Surrogate-model predictions

Formula & Space group & Case & Theory & Remark & Result \\
\hline
monoclinic HfO$_{2}$ & - & Nb dopant on a Hf site next to an As dopant on a Hf site & ML-predicted DFT-HSE06 & shallow levels aren't counted & (2-/3-) triple acceptor level above the valence band 4.92 eV \\
wurtzite GaN & P63mc & interstitial Ga next to interstitial Li & ML-DFT-HSE06 & shallow levels aren't counted & (2+/0) transition level above the valence band 2.95 eV \\
β-Ga2O3 & C2/m & Mo on Ga's site next to interstitial F & ML-DFT-HSE06 & shallow levels aren't counted & (0/-) acceptor level above the valence band 3.62 eV \\
4H-SiC & - & N at an interstitial site next to Be at an interstitial site & estimated DFT-HSE06 & shallow levels aren't counted & (+/-) transition level above the valence band 2.89 eV \\
diamond cubic Si & Fd-3m & Ga on Si's site next to Hf on Si's site & ML-DFT-HSE06 & shallow levels aren't counted & (0/-) acceptor level above the valence band 0.41 eV \\
anatase TiO2 & I41/amd & interstitial Cr next to interstitial H & ML-estimated DFT-HSE06 & shallow levels aren't counted & (2+/+) double donor level above the valence band 3.35 eV \\
rutile GeO$_{2}$ & - & Hf dopant on a Ge site next to a Cd dopant on a Ge site & ML-DFT-HSE06 & shallow levels aren't counted & (+/0) donor level above the valence band 0.15 eV \\
h-BN & P63/mmc & interstitial N next to interstitial vanadium (V, which isn't a vacancy) & ML-estimated DFT-HSE06 & shallow levels aren't counted & (0/-) acceptor level above the valence band 4.09 eV \\